| compound | space group | functional | formation energy [eV/atom] |
|---|---|---|---|
| Cr₂O₈Si | P2₁/c, No. 14 | ML-HSE06 | -1.75 |